A fitted model's guesses for real and hypothetical materials:

Calculations on Ga3Pt2CoZr2Hf in P4/mmm, tetragonal with ML-r²SCAN yield a bandgap calculated with spin–orbit coupling (SOC) of 0.00 eV.
Calculations on AcOBr in P4/nmm with ML-HSE06 yield a bandgap calculated with spin–orbit coupling (SOC) of 5.26 eV.
Calculations on Be7Cd24CuO32 in Cm, monoclinic with ML-HSE06 yield a bandgap calculated with spin–orbit coupling (SOC) of 1.59 eV.
Calculations on Rb2TlBiF6 in P21/c with ML-r²SCAN yield a bandgap calculated with spin–orbit coupling (SOC) of 3.17 eV.